Estimates, from a fitted model

Columns: ML-estimated low-frequency dielectric constant; ML-estimated room-temperature thermal conductivity [W/m·K]; ML-estimated Debye temperature θ_D [kelvins]; ML-estimated enthalpy of formation ΔH_f [eV/atom]
Ba5V2Ta2O15 is 17 1.54 330 -3.2
ZnAgS2 is 9 1.50 240 -0.54
Ba2YbNbCe0.0171Nd0.0009O6.04 [Fm-3m] is 35 3.08 400 -3.5
Ba3Sc2SO5 is 21 2.10 340 -3.3
K3GdMo3O12 [Cc, #9] is 8 1.55 280 -2.4
Na0.91Ag1.09MoO4 is 8 1.20 260 -1.6
LaMg3Ta3O12 [R-3m, #166] is 22 1.83 460 -3.2
ZnIn1.85Mn0.15Se4 is 11 2.47 210 -0.72